| Crystal | Space group | System | Functional | Remark | Result |
|---|---|---|---|---|---|
| triclinic AgZn3GaS5 | P1, triclinic | Mg substitutional on Ga | an ML model of the study of a defect (r2SCAN, against HSE06's band edges) | further charges may be stable | defect's formation energy in mid-gap, under the growth that favours it 0.09 eV |
| orthorhombic La2CuScS5 | Pnma, orthorhombic | - | ML-r2SCAN | - | mean electron mass 0.85 electron masses |
| monoclinic HoWO4F | P21/c, monoclinic | - | ML-r2SCAN | - | static permittivity 9.5 |
| monoclinic NiCu3B4 | Pm, monoclinic | - | ML-r2SCAN | - | plasma energy in r2SCAN 4.39 eV |
| Al0.8125Ga0.1875P/Al0.3125Ga0.6875As0.1875P0.8125 on GaAs(001) | - | - | ML-HSE06 + SOC | this method failed a lab check | hole barrier from the first layer into the second -0.38 eV |
| trigonal Mo2Se3O | P3m1, trigonal | antisite O on the Mo sublattice | ML-DD-RSH-CAM | further charges may be stable | transition level above valence band (0/-1) 0.79 eV |
| ScCuGe2 | I4/mmm | - | ML-r2SCAN | - | estimated band gap 0.00 eV |
| rhombohedral K4Mg3Si6Sb8Br16 (0001) | R-3m, rhombohedral | - | ML-r2SCAN+rVV10 | - | surface energy 0.16 J/m² |